Estimates for ideal, clean interfaces

BP(111)A [F-43m] on top of AlInN<sub>2</sub>(010) [Pmc2<sub>1</sub>] [wurtzite (10-10)] / surrogate r2SCAN+rVV10 / ideal work of separation 3.36 J/m²
Cr<sub>3</sub>C<sub>2</sub>(100) [Pnma] on top of ScF<sub>3</sub>(100) [Pm-3m] / surrogate r2SCAN+rVV10 (remark: this method failed a lab check: work of separation) / ideal work of separation 0.91 J/m²
Sr<sub>2</sub>Nb<sub>2</sub>O<sub>7</sub>(010) [Cmc2<sub>1</sub>] on top of YSF(10-10) [P6<sub>3</sub>/mmc] / surrogate r2SCAN+rVV10 / ideal work of separation 0.5 J/m²
Ir<sub>3</sub>Si<sub>4</sub>(100) [Pnma] on top of LaCuO<sub>3</sub>(01-12) [R-3c] / surrogate r2SCAN+rVV10 / ideal work of separation 5.12 J/m²
SrF<sub>2</sub>(111) [Fm-3m] on top of Sr<sub>4</sub>As<sub>2</sub>O(001) [I4/mmm] / surrogate r2SCAN+rVV10 / ideal work of separation 0.44 J/m²
WB<sub>2</sub>(0001) [P6<sub>3</sub>/mmc] on top of Ca<sub>2</sub>Pt<sub>3</sub>O<sub>8</sub>(0001) [R-3m] / surrogate r2SCAN+rVV10 (remark: this method failed a lab check: work of separation) / ideal work of separation 4.03 J/m²
R-3m Bi4Se3(0001) on C2/m SrBi2O4(100) / surrogate r2SCAN+rVV10 (remark: this method failed a lab check: work of separation) / ideal work of separation 0.26 J/m²
V(110) [Im-3m] on top of BeTe(110) [F-43m] / surrogate r2SCAN+rVV10 (remark: this method failed a lab check: work of separation) / ideal work of separation 1.94 J/m²
Fd-3m MgAl2O4(100) on Imma Zn2SnO4(010) [spinel (110)] / surrogate r2SCAN+rVV10 / ideal work of separation 2.76 J/m²
BeS(110) [F-43m] on top of KI(100) [Fm-3m] / surrogate r2SCAN+rVV10 / ideal work of separation 0.29 J/m²
Hf(10-10) [P6<sub>3</sub>/mmc] on top of HfRu(110) [Pm-3m] / surrogate r2SCAN+rVV10 / ideal work of separation 4.02 J/m²
Ga(010) in contact with YF<sub>3</sub>(001) / surrogate r2SCAN+rVV10 (remark: this method failed a lab check: a work of adhesion's change between two substrates) / ideal work of separation 0.45 J/m²